Machine-learning estimates, not calculations

Compound & Functional & Remark & Work of separation [J/m²] \\
\hline
K$_{2}$MgH$_{4}$(001) (I4/mmm) on BaSe(100) (Fm$\bar{3}$m) & ML-r²SCAN+rVV10 & - & 0.3 \\
Sb(0001) (R$\bar{3}$m) on VP(10$\bar{1}$0) (P6$_{3}$/mmc) & ML-r²SCAN+rVV10 & - & 0.7 \\
NiSb(10$\bar{1}$1) (P6$_{3}$/mmc) on IrAs$_{3}$(100) (Im$\bar{3}$) & ML-r²SCAN+rVV10 & this method failed a lab check: work of separation & 2 \\
BaAu$_{2}$P$_{4}$(001) (Fddd) on RbCaF$_{3}$(110) (Pm$\bar{3}$m) & ML-r²SCAN+rVV10 & - & 0.5 \\
YbIn(111) (Pm$\bar{3}$m) on AlSb(110) (F$\bar{4}$3m) & ML-r²SCAN+rVV10 & this method failed a lab check: work of separation & 1.4 \\
Mo$_{2}$GaC(0001) (P6$_{3}$/mmc) on LaOBr(001) (P4/nmm) & ML-r²SCAN+rVV10 & this method failed a lab check: work of separation & 0.8 \\
ZrSi(010) (Cmcm) on HfO$_{2}$(110) (Pca2$_{1}$) & ML-r²SCAN+rVV10 & this method failed a lab check: work of separation & 1.5 \\
Pm-3m HoMg(110) on Pm-3m Cu3Au(111) & ML-r²SCAN+rVV10 & - & 2.8 \\
TiPtGe(110) (F$\bar{4}$3m) on IrAs$_{3}$(110) (Im$\bar{3}$) & ML-r²SCAN+rVV10 & - & 2.9 \\
NdAlO$_{3}$(10$\bar{1}$4) (R$\bar{3}$c) on NaBr(110) (Fm$\bar{3}$m) & ML-r²SCAN+rVV10 & - & 0.6 \\
TiH$_{2}$(101) (I4/mmm) on Ca$_{3}$Ti$_{2}$O$_{7}$(100) (Cmc2$_{1}$) & ML-r²SCAN+rVV10 & this method failed a lab check: work of separation & 1.1 \\
Ba$_{2}$BiSbO$_{6}$(01$\bar{1}$2) (R$\bar{3}$) on PbSe(100) (Fm$\bar{3}$m) & ML-r²SCAN+rVV10 & - & 0.6 \\
V$_{3}$B$_{4}$(112) (Immm) on InTe(100) (Fm$\bar{3}$m) & ML-r²SCAN+rVV10 & - & 1.5 \\
Na$_{2}$Se(111) (Fm$\bar{3}$m) on SrAs(10$\bar{1}$0) (P$\bar{6}$2m) & ML-r²SCAN+rVV10 & - & 0.6 \\
Ni(111) (Fm$\bar{3}$m) on Mg$_{3}$NF$_{3}$(100) (Pm$\bar{3}$m) & ML-r²SCAN+rVV10 & this method failed a lab check: work of separation & 1.3 \\
LaCuOSe(100) (P4/nmm) on Sr$_{2}$PdO$_{3}$(001) (Immm) & ML-r²SCAN+rVV10 & - & 0.9 \\
P63/mmc Mg(0001) on Ibam Ba2ZnSb2(110) & ML-r²SCAN+rVV10 & this method failed a lab check: work of separation & 0.5 \\
Pm-3n Mo3Ge(110) on Amm2 BaTiO3(010) & ML-r²SCAN+rVV10 & this method failed a lab check: work of separation & 2 \\
C2/m NbAs2(001) on Pm-3m SrHg(110) & ML-r²SCAN+rVV10 & - & 2.1 \\
LaNbO$_{4}$(110) (C2/c) on As$_{2}$Te$_{3}$(100) (C2/m) & ML-r²SCAN+rVV10 & - & 0.3 \\
PrMg(100) (Pm$\bar{3}$m) on NiAl(110) (Pm$\bar{3}$m) & ML-r²SCAN+rVV10 & - & 2.4 \\
Ba$_{3}$GeO(010) (Pnma) on K$_{3}$OI(100) (Pm$\bar{3}$m) & ML-r²SCAN+rVV10 & - & 0.9 \\
Pt(001) on Sc-ended ScB2(0001) (aluminium diboride structure) & ML-r²SCAN+rVV10 & this method has passed no lab check, and failed one on pairs that react & 6.1 \\
Nd(0001) (P6$_{3}$/mmc) on Re(10$\bar{1}$0) (P6$_{3}$/mmc) & ML-r²SCAN+rVV10 & - & 3.5 \\